Estimated by a model fitted to DFT

hexagonal NbAu2(10-10) grown on ζ-Fe2N-type W2C(101); surrogate r2SCAN+rVV10; work of separation: 5.5 J m-2
Cmcm DyCl3(001) on P-4m2 InGaP2(001) [zincblende (100)]; surrogate r2SCAN+rVV10; work of separation: 0.26 J m-2
face-centered cubic Pb(110) grown on tetragonal Sn(100); surrogate r2SCAN+rVV10; work of separation: 0.85 J m-2
Pa-3 RuS2(100) on P4/nmm AgLaOS(001); surrogate r2SCAN+rVV10; work of separation: 1.11 J m-2
P63/mmc Ti2AlN(0001) on Pm-3m LaZn(100); surrogate r2SCAN+rVV10; work of separation: 3.47 J m-2
P-31c Ti6O(0001) on Cmcm SrSn(010); surrogate r2SCAN+rVV10; work of separation: 1.57 J m-2
hexagonal close-packed Os(10-11) grown on orthorhombic PdF4(010); surrogate r2SCAN+rVV10 (remark: this method failed a lab check: work of separation); work of separation: 4.26 J m-2
face-centered cubic Pt(100) grown on cubic Ba3SnO(110); surrogate r2SCAN+rVV10; work of separation: 2.19 J m-2
hexagonal HfB2(10-11) grown on body-centered cubic Mo(111); surrogate r2SCAN+rVV10; work of separation: 3.98 J m-2
Fm-3m LaP(100) on P42/mnm ZnF2(100); surrogate r2SCAN+rVV10; work of separation: 0.87 J m-2
tetragonal Ti5Se4(100) grown on rhombohedral BaGeF6(01-12); surrogate r2SCAN+rVV10 (remark: this method failed a lab check: work of separation); work of separation: 0.58 J m-2
monoclinic NbAs2(001) grown on orthorhombic FeSe2(010); surrogate r2SCAN+rVV10 (remark: this method failed a lab check: work of separation); work of separation: 2.17 J m-2
tetragonal SrGa4(103) grown on orthorhombic Ti3B4(001); surrogate r2SCAN+rVV10; work of separation: 2.29 J m-2
P63/mmc Tl(10-10) on I4/mcm CuAl2(101); surrogate r2SCAN+rVV10; work of separation: 1.22 J m-2
NiAs-type RhTe(10-11) grown on bct In(001); surrogate r2SCAN+rVV10; work of separation: 2.01 J m-2
hexagonal V2AlC(0001) grown on cubic AlAs(110); surrogate r2SCAN+rVV10 (remark: this method failed a lab check: work of separation); work of separation: 2.86 J m-2
cubic ZnTe(100) grown on monoclinic Li3TaO4(001); surrogate r2SCAN+rVV10; work of separation: 0.76 J m-2
tetragonal HgCdTe2(100) [zincblende (110)] grown on orthorhombic perovskite NdScO3(001); surrogate r2SCAN+rVV10; work of separation: 0.66 J m-2
CsCl-type HoRh(110) grown on cubic CsAu(110); surrogate r2SCAN+rVV10 (remark: this method failed a lab check: work of separation); work of separation: 1.12 J m-2
hexagonal WN(0001) grown on cubic CsF(110); surrogate r2SCAN+rVV10 (remark: this method failed a lab check: work of separation); work of separation: 0.81 J m-2
cubic YNiBi(110) grown on rhombohedral Ca2PI(10-14); surrogate r2SCAN+rVV10; work of separation: 0.72 J m-2
hexagonal Mg(0001) grown on cubic ScSb(100); surrogate r2SCAN+rVV10; work of separation: 1.02 J m-2
body-centered cubic V(111) grown on hexagonal Dy(10-10); surrogate r2SCAN+rVV10; work of separation: 3.22 J m-2
cubic Mo3Si(100) grown on CsCl-type YAg(110); surrogate r2SCAN+rVV10; work of separation: 2.98 J m-2
FeB-type ZrGe(001) grown on hexagonal Mg(0001); surrogate r2SCAN+rVV10; work of separation: 1.67 J m-2
hexagonal Nb2AlC(10-10) grown on Mn5Si3-type Ti5Si3(10-11); surrogate r2SCAN+rVV10; work of separation: 3.13 J m-2
P4/mmm TaRu(101) on Fm-3m CdF2(110); surrogate r2SCAN+rVV10 (remark: this method failed a lab check: work of separation); work of separation: 2.43 J m-2
Sr(111)/X1 oxyorthosilicate-structured La2SiO5(100); surrogate r2SCAN+rVV10 (remark: this method failed a lab check: a work of adhesion's change between two substrates); work of separation: 0.76 J m-2
hexagonal TaS2(0001) grown on trigonal Sc2C(0001); surrogate r2SCAN+rVV10; work of separation: 4.32 J m-2
α-Ga(111) grown on bct In(001); surrogate r2SCAN+rVV10; work of separation: 1.13 J m-2
K(110)/Ta-terminated TaN(10−12) (tungsten carbide type); surrogate r2SCAN+rVV10 (remark: this method has passed no lab check, and failed one on pairs that react); work of separation: 1.16 J m-2
hexagonal Cr2AlC(0001) grown on hexagonal NiSb(0001); surrogate r2SCAN+rVV10; work of separation: 4.31 J m-2